Estimated by a model fitted to DFT

When I4/mcm Ir3Si(110) on I4/mmm In(001) is calculated with ML-estimated r2SCAN+rVV10, the work of separation is 3.6 J/m².
When W (110) (Im-3m) deposited on hexagonal YCu5 (11-21) is calculated with ML-estimated r2SCAN+rVV10, the work of separation is 3.84 J/m².
We ran ML-estimated r2SCAN+rVV10 on tetragonal TaP (101) deposited on hexagonal Ti2AlN (0001) and found that its work of separation is 4.46 J/m².
When R-3m HgIn(01-12) on Fd-3m Ge(100) is calculated with ML-estimated r2SCAN+rVV10 (remark: this method failed a lab check: work of separation), the work of separation is 1.36 J/m².
When cubic Fe3Al (110) deposited on tetragonal CuAl2 (211) is calculated with ML-estimated r2SCAN+rVV10, the work of separation is 3.43 J/m².
When Rh (111)/MnP-type PtSi (210) is calculated with ML-estimated r2SCAN+rVV10 (remark: this method has passed no lab check, and failed one on pairs that react), the work of separation is 3.55 J/m².
We ran ML-estimated r2SCAN+rVV10 on Pm-3m Sc3InN(110) on Pnma GeSe(100) (remark: this method failed a lab check: work of separation) and found that its work of separation is 1.71 J/m².
We ran ML-estimated r2SCAN+rVV10 on orthorhombic Ru5Si3 (010) deposited on cubic K (100) and found that its work of separation is 1.28 J/m².
We ran ML-estimated r2SCAN+rVV10 on hexagonal Sr (0001) deposited on orthorhombic TiGe2 (010) and found that its work of separation is 1.68 J/m².
We ran ML-estimated r2SCAN+rVV10 on cubic CoGa (110) deposited on orthorhombic CaTiO3 (001) (remark: this method failed a lab check: work of separation) and found that its work of separation is 0.91 J/m².
We ran ML-estimated r2SCAN+rVV10 on cubic Co2FeAl (111) deposited on trigonal CaMg2Bi2 (0001) (remark: this method failed a lab check: work of separation) and found that its work of separation is 2.23 J/m².
We ran ML-estimated r2SCAN+rVV10 on cubic HoMg (100) deposited on TaN (10-11) (P-6m2) and found that its work of separation is 3.41 J/m².